Surrogate-model predictions

crystal & system & functional & binding energy (positive if they attract) (B_Hf(0) + O_i(0) → B_Hf–O_i(0)) [eV] \\
\hline
monoclinic hafnium oxide & B-O pair (B_{Hf}–O_{i}) & ML-predicted HSE & 1.45 \\